# Learned estimates of DFT results for materials that may not exist

Ti8MgO [C2221] was studied in ML-DFT (PBEsol), where its predicted band gap equals 0.00 eV.

Within ML-r2SCAN+rVV10 with HSE06 band edges, orthorhombic W2C(010)/monoclinic ScTaO4(010), fit 3 (remark: this method failed a lab check) is found to have an electron barrier of 1.26 eV.

A pair of Pd_Cu and Cu_Pd antisite defects in VPd8Cu2 [C2/m] (charge: 0) was studied in ML-r2SCAN meta-GGA, where its energy to exchange two nearby atoms equals 0.13 eV.

Within ML-r2SCAN with hybrid band edges, Hf0.6Lu0.4O1.31N0.33/4H-SiC (remark: a learned potential made the glass; this method failed a lab check) is found to have an electron barrier of 0.26 eV.

a (10-1)-oriented LiZr3Cl12F surface [P21/c] was studied in ML-r2SCAN meta-GGA, where its surface energy equals 0.07 J/m².

Ir2VTe6 [C2/m] was studied in ML-HSE06 hybrid DFT, where its predicted band gap equals 0.00 eV.

Within ML-r2SCAN meta-GGA, Ca2PoO [P4/nmm] is found to have a formation energy of -2.40 eV per atom.

Within ML-r2SCAN meta-GGA, a (110)-oriented Fe3SbO3 surface [Cc] (from the bulk band edges) is found to have an ionization energy of 4.65 eV.

Sr3In5Ga3SiAu5 [Fdd2] was studied in ML-r2SCAN meta-GGA, where its formation energy equals -0.51 eV per atom.

Within ML-HSE06 hybrid DFT, O16H10N4 [C2] is found to have a predicted band gap of 4.82 eV.

Within ML-r2SCAN meta-GGA, a (010)-oriented NbAsO4 surface [Cmcm] is found to have an ionization energy of 6.98 eV.

La2WC3 [Cmce] was studied in ML-r2SCAN meta-GGA, where its predicted band gap equals 0.00 eV.

Sc2AlCo7Ni2Pt [I4/mmm] was studied in ML-r2SCAN meta-GGA, where its shear modulus equals 69 GPa.

Ca2ZnSbP [Cmc21] was studied in ML-r2SCAN meta-GGA, where its electronic permittivity by r2SCAN equals 9.3.

Within ML-r2SCAN+rVV10, non-crystalline Te66Ta34 (remark: a learned potential made the glass) is found to have a Young's modulus of 35.0 GPa.

AlFe3Ru3Rh [Pccm] was studied in ML-r2SCAN meta-GGA, where its formation energy equals -0.19 eV per atom.